Estimated by a model fitted to DFT

{"formula": "4H-silicon carbide", "case": "diffusion of the Ta(C)-V(C) complex, singly positive", "xc": "surrogate DFT-r2SCAN", "migration barrier [eV]": 4.59}
{"formula": "m-hafnium oxide", "case": "pair made of substitutional Be on the Hf site and an interstitial F atom", "xc": "ML-estimated DFT-HSE06", "binding energy of the complex for neutral defects (isolated defects minus complex) [eV]": 0.81}
{"formula": "theta-alumina", "case": "pair made of substitutional Li on the Al site and substitutional Mg on the Al site", "xc": "ML-predicted DFT-HSE06", "binding energy of the complex for Fermi energy at mid-gap (isolated defects minus complex) [eV]": -1.07}